hexagonal N1 Sn3 Y5 in P6_3/mcm, No. 193 / ML-r2SCAN meta-GGA / formation energy per atom -1.14 eV atom⁻¹
LaPt3Ag2 in P6/mmm / ML-r2SCAN meta-GGA / formation energy per atom -0.61 eV atom⁻¹
tetragonal Mn1 N1 Ti1 V1 in I4mm, No. 107 / ML-r2SCAN meta-GGA / formation energy per atom -0.96 eV atom⁻¹
monoclinic Bi1 Cl8 Na1 Pb2 in P2/m, No. 10 / ML-r2SCAN+rVV10 / formation energy per atom -1.43 eV atom⁻¹
monoclinic Al1 Bi3 O11 Sb2 in Pc, No. 7 / ML-r2SCAN meta-GGA / formation energy per atom -1.73 eV atom⁻¹
tetragonal Ge4 Hf1 Ni4 Sr1 in P4/mmm, No. 123 / ML-r2SCAN meta-GGA / formation energy per atom -0.50 eV atom⁻¹
orthorhombic Mg1 N4 Sc1 Zr2 in Imma, No. 74 / ML-r2SCAN meta-GGA / formation energy per atom -1.86 eV atom⁻¹
Zr3Sc2Si2N2 in P-3m1 / ML-r2SCAN meta-GGA / formation energy per atom -1.27 eV atom⁻¹